Surrogate-model predictions for materials that may not exist (not first-principles results)

When a-Si0.52Ti0.34Zr0.14O0.918N0.721 is calculated with ML-r²SCAN with HSE06's shift (remark: a learned potential made the glass; this method failed a lab check), the predicted Tauc bandgap Eg is 3.35 eV.